Estimated by a model fitted to DFT

1. baddeleyite-type HfO2, complex of substitutional Be on the Hf site and a single Ta atom replacing Hf at nearest-neighbour separation: ML-HSE06 equilibrium binding energy at the host's own trapped hole's level -0.02 eV
2. Si-I, nearest-neighbour configuration of a single K interstitial and the Na_i defect: ML-predicted HSE06 stabilization energy of the pair in K_i(+1) + Na_i(+1) + e⁻ → K_i–Na_i(+1) -0.25 eV
3. wurtzite AlN, Cl_N-In_Al pair: estimated HSE06 pair binding energy (Cl_N(+2) + In_Al(0) → Cl_N–In_Al(+2)) 0.02 eV
4. 4H-SiC, Sc on C's site next to interstitial F: ML-HSE06 binding energy (positive if they attract) (Sc_C(0) + F_i(+1) → Sc_C–F_i(+1)) 2.31 eV